| Compound | Symmetry | System | Theory | Remark | Result |
|---|---|---|---|---|---|
| glassy 95.8SiO<sub>2</sub>-2.6La<sub>2</sub>O<sub>3</sub>-1.6Ta<sub>2</sub>O<sub>5</sub> (mol%) | - | - | ML-r2SCAN+rVV10 | a learned potential made the glass | density 2.58 g/cm³ |
| monoclinic LuLF (LiLuF4) | P21/c | - | ML-r2SCAN | - | formation energy -3.90 eV per atom |
| monoclinic ordered Zr0.5Ti0.5O2 | C2 | diffusion of interstitial Zr, ion charge: 2, path: the easiest | ML-r2SCAN+U on a learned potential's paths | - | migration barrier 1.53 eV |
| tetragonal CaScAu2 | P4/mmm | - | ML-r2SCAN | - | plasma frequency 5.59 eV |
| LaAg3 | P63/mmc | - | ML-r2SCAN | - | bulk modulus 69 GPa |
| melt-quenched amorphous thallium-germanium-silicon-sulfur (12 at.% Tl, 24 at.% Ge, 23 at.% Si and 41 at.% S) | - | - | ML-r2SCAN+D3 | a learned potential made the glass | formation energy -0.30 eV/atom |
| interface of ZnCdSe (Zn fraction 0.3125) with GaAsSb (Sb fraction 0.625) (substrate: GaP0.25Sb0.75(001)) | - | - | ML-HSE06 with spin–orbit coupling | this method failed a lab check | electron barrier from the first layer into the second 0.34 eV |
| amorphous SiO2/HfO2 gate stack with 75% Pr–25% Y oxide dipole layer | - | - | ML-r2SCAN | a learned potential made the glass; this method failed a lab check; the HfO2 is largely crystalline | threshold shift -0.572 V |
| orthorhombic MgHfN2 | Pnma | - | ML-r2SCAN | without LO-TO splitting | highest zone-center phonon 750 cm⁻¹ |
| melt-quenched amorphous Al31.2Si9.9O43.6N15.3 | - | - | ML-r2SCAN with HSE06's shift | a learned potential made the glass; this method failed a lab check | predicted Tauc gap 5.10 eV |
| hexagonal PdAuGa | P63/mmc | neutral Ga vacancy defect, Ga-rich | ML-r2SCAN | - | formation energy 1.10 eV |
| monoclinic Er3Zr4Fe6Co6Ge8 | C2/m | - | ML-r2SCAN | - | plasma frequency 1.65 eV |